Estimates for ideal, clean interfaces

When a film of CsCl-type YAg(100) on chalcopyrite AgGaTe2(110) is calculated with ML-estimated r2SCAN+rVV10 (remark: this method failed a lab check: work of separation), the interface separation energy is 2.3 J/m^2.
When a film of cubic Ir(111) on trigonal BaMg2Sb2(0001) is calculated with ML-estimated r2SCAN+rVV10 (remark: this method failed a lab check: work of separation), the interface separation energy is 2.3 J/m^2.
When a film of orthorhombic KCuO2(010) on tetragonal KrF2(112) is calculated with ML-estimated r2SCAN+rVV10, the interface separation energy is 0.7 J/m^2.
When a film of cubic LaMg(100) on CsCl-type HoMg(100) is calculated with ML-estimated r2SCAN+rVV10, the interface separation energy is 1.7 J/m^2.
We ran ML-estimated r2SCAN+rVV10 on Pnma NiSi(001) on R-3m Y2C(0001) and found that its interface separation energy is 2.9 J/m^2.
When a film of NaCl-type KH(100) on rhombohedral LaCuO2(01-12) is calculated with ML-estimated r2SCAN+rVV10, the interface separation energy is 0.6 J/m^2.
We ran ML-estimated r2SCAN+rVV10 on a film of hexagonal Sr(0001) on orthorhombic PtGe(001) and found that its interface separation energy is 2.1 J/m^2.
We ran ML-estimated r2SCAN+rVV10 on a film of cubic ScPt3(100) on tetragonal Si3Ge(210) [diamond structure (310)] (remark: this method failed a lab check: work of separation) and found that its interface separation energy is 3.8 J/m^2.
We ran ML-estimated r2SCAN+rVV10 on a film of cubic FeRh(100) on eulytine-type Bi4Ge3O12(100) (remark: this method failed a lab check: work of separation) and found that its interface separation energy is 2.3 J/m^2.
We ran ML-estimated r2SCAN+rVV10 on a film of anti-ThCr2Si2-type La2BiO2(101) on hexagonal Dy(0001) and found that its interface separation energy is 2 J/m^2.
We ran ML-estimated r2SCAN+rVV10 on a film of cubic NiAl(110) on β-Li3Sb(110) (remark: this method failed a lab check: work of separation) and found that its interface separation energy is 1.4 J/m^2.
We ran ML-estimated r2SCAN+rVV10 on Pm-3m VTc(111) on R-3m KTbS2(0001) (remark: this method failed a lab check: work of separation) and found that its interface separation energy is 0.5 J/m^2.
We ran ML-estimated r2SCAN+rVV10 on a film of CuAu-type NbIr(110) on tetragonal HfH2(101) and found that its interface separation energy is 3.7 J/m^2.
We ran ML-estimated r2SCAN+rVV10 on a film of cubic CuBr(110) on antifluorite Na2O(110) and found that its interface separation energy is 1.1 J/m^2.
We ran ML-estimated r2SCAN+rVV10 on Fm-3m Ca(111) on P63/mmc Pm(0001) and found that its interface separation energy is 1.3 J/m^2.
When a film of tetragonal Cu2HgGeS4(001) on tetragonal PrOCl(001) is calculated with ML-estimated r2SCAN+rVV10, the interface separation energy is 0.5 J/m^2.